| Formula | Symmetry | Theory | rms band velocity at the Fermi level [×10⁵ m/s] |
|---|---|---|---|
| CaLa2Ni3Rh3 | P213 | ML-r²SCAN | 2.70 |
| Y₂Hf₄MgBi₂Rh₆ | P4/mmm, No. 123 | ML-r²SCAN | 3.94 |
| MnCu₆Ge₂ | C2/m, No. 12 | ML-r²SCAN | 6.50 |
| HoRu₄Ga | C2/m, No. 12 | ML-r²SCAN | 2.98 |
| LaY₂Zr | P-3m1, No. 164 | ML-r²SCAN | 3.02 |
| Sr₃Ga₂Pb₂ | Pmmm, No. 47 | ML-r²SCAN | 5.12 |
| BaGeIr2 | R3m | ML-r²SCAN | 5.15 |
| Al₂Zn₃SnGe₄ | P-4m2, No. 115 | ML-r²SCAN | 8.1 |